Formula & Space group & Method & Remark & Result \\
\hline
Ga$_{36}$Si$_{10}$Te$_{54}$ glass & - & ML-r2SCAN+rVV10 & a learned potential made the glass & Young's modulus 32 GPa \\
orthorhombic Mo2 O7 Sr1 & Cmc2$_{1}$ & ML-r²SCAN & - & energy of formation -2.4 eV per atom \\